Estimated by a model fitted to DFT

cubic FeNi3(111) deposited on tetragonal AlInAs2(100) [zincblende (110)] by ML-r2SCAN+rVV10 (remark: this method failed a lab check: work of separation) -> work of separation 2.22 J/m²